# Output of a DFT surrogate (not first-principles results)

compound, space group, system, functional, remark, result
P4/nmm BiOCl(001) grown on P2₁/c Ba₂TiO₄(10-1), -, -, ML-r²SCAN+rVV10 with HSE06 band edges, -, valence offset (film less substrate) -1.2 eV
amorphous Hf63Ti37 oxide, -, -, ML-r²SCAN+rVV10, a learned potential made the glass, Young's modulus 141 GPa
triclinic barium metavanadate (BaV₂O₆), "P-1, No. 2", -, ML-HSE06, -, electronic permittivity 4.0
monoclinic Ag4 Mo2 Ni4 S15 Te2, "Cc, No. 9", -, ML-HSE06, -, estimated band gap 1.4 eV
CrWF7, C2221, "F migration by the interstitial mechanism, charge: -1, path: the easiest", ML-r²SCAN on a learned potential's paths, -, migration barrier 0.3 eV
amorphous 92.5ZnO–7.5Al₂O₃ (mol%), -, -, ML-r2SCAN, a learned potential made the glass, static dielectric constant 11
monoclinic Cu4 Mg1 O3, "C2, No. 5", -, ML-r2SCAN, -, estimated band gap 0.6 eV
tetragonal Fe1 Ir1 Pd2, "I4/mmm, No. 139", -, ML-r2SCAN, -, bulk modulus 220 GPa
triclinic Cu2 Na2 O11 Sn4, "P-1, No. 2", -, ML-HSE06, -, electronic permittivity 3.6
(0 1 0) triclinic C1 N3 V12 surface, "P1, No. 1", -, an ML model of the study of adsorption in HSE06+D4 (starting from r²SCAN's structures), -, adsorption energy of H by HSE06+D4 -1.4 eV
amorphous La52Al48 oxide, -, -, ML-r2SCAN, a learned potential made the glass, estimated gap with tail states 4.0 eV
trigonal Ca1 O6 Pt1 Te1, "P312, No. 149", -, ML-r2SCAN, -, electronic permittivity 4.2
Sc2VIn3Cu2Pd10, Cm, -, ML-r2SCAN, -, plasma frequency 2.9 eV
(10-11) rhombohedral Ba4 Hf1 S6 surface, "R-3c, No. 167", -, ML-r2SCAN, -, ionization energy 4.4 eV
amorphous La45Ti29Al26 oxynitride with 20% N, -, -, ML-HSE06, a learned potential made the glass, estimated gap with tail states 3.8 eV
(1 0 5) tetragonal Bi1 In2 Na1 surface, "I4/mmm, No. 139", -, ML-r²SCAN+rVV10, -, work function 3.5 eV
"Cmce BaSiN₂(010) grown on Fm-3m CaO(100), lattice match 2", -, -, ML-r²SCAN+rVV10 with HSE06 band edges, -, valence offset (film less substrate) 2.1 eV
amorphous In87Si13 oxide, -, -, ML-r²SCAN+rVV10, a learned potential made the glass, density 6.3 g/cm³
I4/mcm RbN₃(001) contacted by I4/mmm WSi₂(001), -, -, ML-r²SCAN+rVV10 with HSE06 band edges, this method failed a lab check, electron barrier 2.9 eV
amorphous Si46La36Ta18 oxide, -, -, ML-r2SCAN, a learned potential made the glass, formation energy -3.2 eV/atom
P6/mmm SrPd5(11-21) on F-43m SiC(100), -, -, ML-r²SCAN+rVV10, this method failed a lab check, work of separation 4.3 J/m²
amorphous 43.3B₂O₃–37.3SiO₂–13.4CaO–6Al₂O₃ (mol%), -, -, ML-r²SCAN with HSE06's shift, a learned potential made the glass; this method failed a lab check, estimated Tauc gap 7.4 eV
rhombohedral Pb2 S1 Te1, "R-3m, No. 166", at 300 K, ML-r²SCAN+rVV10, -, isotopically pure lattice thermal conductivity 1.1 W/(m K)
(1 1 1) orthorhombic Cd1 Sb1 surface, "Pmma, No. 51", -, ML-r2SCAN, -, work function 4.4 eV